Q: What does ML-r²SCAN give for Sc2Ba3Zn3 (#6)?
A: The resistivity times mean free path along best axis is 29.3 ×10⁻¹⁶ Ω m².

Task: estimate the ML-r²SCAN result for V12PdAl3 (#47).
Answer: resistivity times mean free path along best axis 16.5 ×10⁻¹⁶ Ω m²

Task: estimate the ML-r2SCAN+U result for ZnNiRuO4 (#44).
Answer: resistivity times mean free path along best axis 175 ×10⁻¹⁶ Ω m²

Q: What does ML-r²SCAN give for W2ReSi6 (#69)?
A: The resistivity times mean free path along best axis is 19.8 ×10⁻¹⁶ Ω m².